At the ML-r²SCAN with HSE06 band edges level, a Ba-on-Zn antisite in BaZnAsF in P4/nmm, No. 129 (remark: further charges may be stable) shows a (+/0) thermodynamic transition level above the valence band edge of 0.10 eV. At the ML-r²SCAN with HSE06 band edges level, H at an interstitial site in half-Heusler niobium iron antimonide (remark: further charges may be stable) shows a (+/0) thermodynamic transition level above the valence band edge of 1.22 eV. At the ML-hybrid DFT (HSE06) level, P on the S site in barium trisulfide in P-421m, No. 113 (remark: further charges may be stable) shows a (+/0) thermodynamic transition level above the valence band edge of 0.48 eV. According to ML-r²SCAN+rVV10 with HSE06 band edges, interstitial S in RaHfS3 in Pnma, No. 62 (remark: further charges may be stable) has a (+/0) thermodynamic transition level above the valence band edge of 0.58 eV. At the ML-hybrid DFT (HSE06) level, Ge on the P site in Sr3(BO3)P in P63/mmc, No. 194 (remark: further charges may be stable) shows a (+/0) thermodynamic transition level above the valence band edge of 0.72 eV. According to ML-hybrid DFT (HSE06), the As vacancy in Ga7InAs8 in F-43m, No. 216 (remark: further charges may be stable) has a (+/0) thermodynamic transition level above the valence band edge of 0.84 eV. At the ML-r²SCAN with HSE06 band edges level, N on O's site in La2Pd2O5 in P42/m (remark: further charges may be stable) shows a (+/0) thermodynamic transition level above the valence band edge of 0.56 eV. According to ML-r²SCAN with HSE06 band edges, Eu on the Mg site in magnesium selenite in Pnma, No. 62 (remark: further charges may be stable) has a (+/0) thermodynamic transition level above the valence band edge of 2.41 eV. According to ML-hybrid DFT (HSE06), Mg at an interstitial site in copper iron diselenide in P-31m, No. 162 (remark: further charges may be stable) has a (+/0) thermodynamic transition level above the valence band edge of 0.75 eV. According to ML-r²SCAN+rVV10 with HSE06 band edges, H at an interstitial site in molybdic anhydride in P21/m, No. 11 (remark: further charges may be stable) has a (+/0) thermodynamic transition level above the valence band edge of 2.45 eV. According to ML-r²SCAN with HSE06 band edges, interstitial Ge in SiGeP2 in I-42d, No. 122 (remark: further charges may be stable) has a (+/0) thermodynamic transition level above the valence band edge of 0.74 eV. According to ML-DD-RSH-CAM, interstitial O in KPuO4 in C2/c, No. 15 (remark: further charges may be stable) has a (+/0) thermodynamic transition level above the valence band edge of 2.18 eV.